# Values estimated by a neural network for materials that may not exist (not first-principles results)

* FrZrPS4 (space group I4/mcm): ML-HSE06 estimated energy gap 1.8 eV
* Al3Tl4CrS8 (space group R-3m): ML-r²SCAN bulk modulus B 58 GPa
* Rh(111) on SnO2(110) (rutile structure): ML-r2SCAN+rVV10 with HSE06 band edges ΦBn 0.2 eV
* amorphous germanium zirconium oxide (Zr/(Ge+Zr) = 0.2): ML-r2SCAN+rVV10 (remark: a learned potential made the glass) modulus of elasticity in tension 57 GPa
* film of platinum manganese (101) on cubic cadmium sulfide (111)A: ML-r2SCAN+rVV10 with HSE06 band edges (remark: this method failed a lab check) ΦBn 0.4 eV
* a-S0.37Ge0.32Te0.31: ML-r2SCAN with HSE06's shift (remark: a learned potential made the glass; this method failed a lab check) estimated optical band gap (Tauc) 0.9 eV
* YNi2B2C (space group I4/mmm), B_Ni + Ni_B antisite pair, charge: 0: ML-r²SCAN antisite pair formation energy (nearby sites) 2.5 eV
* a-Si0.53Y0.29B0.18Ox: ML-r2SCAN+rVV10 (remark: a learned potential made the glass) modulus of elasticity in tension 73 GPa
* (0001) Cd2Hf5N3 surface (space group R-3m): ML-r²SCAN E_surf 1.6 J m-2
* Ti2Rh5Ir (space group Amm2): ML-r²SCAN bulk modulus B 265 GPa
* Cr4C3N (space group Pm-3m): ML-r²SCAN formation enthalpy 0.0 eV atom⁻¹
* osmium(0001) deposited on magnesium silicon nitride (010): ML-r2SCAN+rVV10 with HSE06 band edges ΦBn 3.0 eV
* a-P0.95Hf0.05Ox: ML-r2SCAN+rVV10 (remark: a learned potential made the glass) energy of formation -2.3 eV atom⁻¹
* K2PdO3 (space group Ama2): ML-r²SCAN high-frequency dielectric constant ε∞ (r2SCAN) 4.3
* InGaP2(001)–divanadium hydride interface: ML-r2SCAN with HSE06 band edges (remark: this method failed a lab check) ΦBn 0.8 eV
* Fe4(V4O13)(VO4)(V2O7) (space group P-1): ML-r2SCAN+U bulk modulus B 46 GPa